Surrogate-model predictions

{"compound": "Cu₂GeTe₃(010) (Imm2) on FeCo(110) (Pm-3m)", "method": "estimated r2SCAN+rVV10", "work of separation per unit area [J/m2]": 1.77}
{"compound": "LaZn(110) (Pm-3m) on MnTe(10-12) (P6₃/mmc)", "method": "estimated r2SCAN+rVV10", "remark": "this method failed a lab check: work of separation", "work of separation per unit area [J/m2]": 1.36}
{"compound": "Pnma Cr3C2(101) on P63/mmc AgAlO2(10-10)", "method": "estimated r2SCAN+rVV10", "remark": "this method failed a lab check: work of separation", "work of separation per unit area [J/m2]": 2.1}
{"compound": "AlGaAs₂(100) (P-4m2) [zincblende (110)] on CdS(100) (F-43m)", "method": "estimated r2SCAN+rVV10", "work of separation per unit area [J/m2]": 1.25}
{"compound": "MnIr(110) (P4/mmm) on CaCN₂(01-12) (R-3m)", "method": "estimated r2SCAN+rVV10", "remark": "this method failed a lab check: work of separation", "work of separation per unit area [J/m2]": 1.06}
{"compound": "Pd₃S(001) (Cmcm) on Ti₆O(0001) (P-31c)", "method": "estimated r2SCAN+rVV10", "work of separation per unit area [J/m2]": 4.23}
{"compound": "ZrPtGe(100) (Pnma) on ZrAl₃(001) (I4/mmm)", "method": "estimated r2SCAN+rVV10", "work of separation per unit area [J/m2]": 3.58}
{"compound": "Fe₄N(111) (Pm-3m) on Bi(0001) (R-3m)", "method": "estimated r2SCAN+rVV10", "work of separation per unit area [J/m2]": 1.91}